Calculated results with some random noise added

approximate HSE06 run on monoclinic zirconia, La substituting for Zr finished: transition level ε(0/-1) measured from the VBM = 0.15 eV
approximate HSE06 run on bulk 2H-tungsten diselenide, interstitial Cu (Cu_{i}) diffusion, q=+1 finished: migration barrier in the (0 0 1) plane = 0.65 eV
approximate HSE06 run on zinc-blende SiGe (space group F-43m), C on Si's site next to a vacancy of Si, an ordered alloy (remark: C_Si–v_Si(+2) can rearrange into a lower defect; C_Si–v_Si can rearrange into a lower defect; at or just beyond a band edge in HSE06) finished: transition level ε(+2/+1) measured from the VBM = -0.22 eV
approximate HSE06 run on hexagonal lanthanum oxide (space group No. 164), Ge substituting for La paired with N substituting for O (remark: the host may rearrange around Ge_La–N_O(-2)) finished: transition level ε(0/-2) measured down from the CBM = 1.42 eV
approximate HSE06 run on HfZrO4 (space group Pc), Ge migration by the interstitial mechanism, ordered ferroelectric, charge 0 finished: migration energy barrier along the [0 0 1] direction = 1.11 eV
approximate HSE06 run on beta-gallium oxide (space group No. 12), N substituting for O paired with the Ga vacancy (remark: N_O–v_Ga(-4) may not be converged; N_O–v_Ga can rearrange into a lower defect) finished: transition level ε(-3/-4) measured from the VBM = 3.89 eV
approximate r2SCAN run on diamond-cubic germanium, interstitial Sn (Sn_{i}) diffusion, q=+2 finished: migration barrier for 3D diffusion = 1.64 eV
approximate HSE06 run on bixbyite scandium oxide, Si substituting for Sc paired with H at an interstitial site finished: binding energy (> 0 is attractive) for Si_{Sc} (q = -1) + H_{i} (q = -1) → (Si_{Sc}-H_{i}) (q = -2) = -0.45 eV